Estimates, from a fitted model

# ML-estimated characteristic Debye temperature [K]; ML-estimated highest zone-centre phonon frequency [cm^-1]; ML-estimated atomic volume [Å³]
TmInGe₂ is 234 207 21
Al18In3W2 is 351 358 17.7
ZnNa₂SbHO₃F₄ is 351 1513 12.1
Ce₀.₅Tb₀.₅ is 138 137 33
Fe0.25Co0.75C2 (Fm-3m) is 677 1080 8.6
Yb₃Bi₄Au₃ is 154 156 26
GaNiCO is 429 1038 11.6
HfAu₂ is 214 147 18.0